Ti31TmC32 (C2/m), paired Ti-on-Tm and Tm-on-Ti antisites, charge: 0 by ML-r2SCAN => ΔE for site exchange of a nearby atom pair -0.14 eV
Sn20H20F6O4PS12 (P-1), F and O on each other's sites, charge: 0 by ML-r2SCAN+rVV10 => ΔE for site exchange of a nearby atom pair 1.13 eV
HgCs2SiS4 (Pmn21), paired Cs-on-Hg and Hg-on-Cs antisites, charge: 0 by ML-r2SCAN => ΔE for site exchange of a nearby atom pair 1.80 eV
ZnFeHg2S4 (I-42m), paired Fe-on-Hg and Hg-on-Fe antisites, charge: 0 by ML-r2SCAN => ΔE for site exchange of a nearby atom pair 0.22 eV